| formula | space group | system | method | scalar surface stress ½ Tr f (positive if tensile) [N/m] |
|---|---|---|---|---|
| Ac3S2 | P-3m1 | (10-11) surface | ML-r2SCAN | 0.54 |